Y(0001)/YOF(0001) interface by ML-r2SCAN+rVV10 (remark: this method failed a lab check) -> work of separation 0.8 J/m²
RuAl(110)/zinc blende-type SiC(110) interface by ML-r2SCAN+rVV10 (remark: this method failed a lab check) -> work of separation 3.6 J/m²
Au(001)/Ta$_2$C(01−12) interface by ML-r2SCAN+rVV10 (remark: this method failed a lab check) -> work of separation 3.6 J/m²
Y(0001)/Sr-ended SrVO$_3$(001) interface by ML-r2SCAN+rVV10 (remark: this method failed a lab check) -> work of separation 1.9 J/m²
Zn(0001)/HfSi(210) interface by ML-r2SCAN+rVV10 (remark: this method failed a lab check) -> work of separation 1.9 J/m²
W(110)/V-ended V$_3$Si(111) interface by ML-r2SCAN+rVV10 (remark: this method failed a lab check) -> work of separation 4.9 J/m²
NiAl(110) on BaO-ended BaZrO3(001) (cubic perovskite structure) by ML-r2SCAN+rVV10 (remark: this method failed a lab check) -> work of separation 1.0 J/m²
Cu(111)/ZnAl$_2$O$_4$(001) interface by ML-r2SCAN+rVV10 (remark: this method failed a lab check) -> work of separation 0.9 J/m²
Hf(0001) on B-ended NbB2(0001) (aluminium diboride structure) by ML-r2SCAN+rVV10 (remark: this method failed a lab check) -> work of separation 6.0 J/m²
Mo(110)/SnO$_2$(110) interface by ML-r2SCAN+rVV10 (remark: this method failed a lab check) -> work of separation 2.6 J/m²
Ag(001) on Ti-ended TiB2(0001) (aluminium diboride structure) by ML-r2SCAN+rVV10 (remark: this method failed a lab check) -> work of separation 3.3 J/m²
Sc(0001)/Zr-ended CaZrO$_3$(010) interface by ML-r2SCAN+rVV10 (remark: this method failed a lab check) -> work of separation 2.3 J/m²
Fe(110) on Ta2O5(111) (B-type pentoxide structure) by ML-r2SCAN+rVV10 (remark: this method failed a lab check) -> work of separation 1.6 J/m²
Ba(110)/V-ended V$_3$Si(111) interface by ML-r2SCAN+rVV10 (remark: this method failed a lab check) -> work of separation 1.8 J/m²
RuAl(110) on LaPO4(010) (monazite structure) by ML-r2SCAN+rVV10 (remark: this method failed a lab check) -> work of separation 0.7 J/m²
Sr(111)/Ta$_3$N$_5$(110) interface by ML-r2SCAN+rVV10 (remark: this method failed a lab check) -> work of separation 1.6 J/m²